According to ML-HSE06, Sn₄Zn₂CaAs₃P₃ in R3̄m, No. 166 has an estimated band gap of 0.11 eV.

At the ML-r2SCAN+rVV10 level, a bilayer of NbFeTe₂ (remark: this method failed a lab check) shows a reversible work of separation per unit interface area of 0.356 J m-2.

At the ML-r²SCAN level, intermetallic Mg₃Pd₅ in Cmcm, No. 63 shows a Drude plasma frequency calculated with r2SCAN of 4.74 eV.

At the ML-r2SCAN+rVV10 level, P4/nmm LaCuOSe(102) on I4/m XeIF7(001) (remark: this method failed a lab check) shows a work of separation (WoS) of 0.73 J m-2.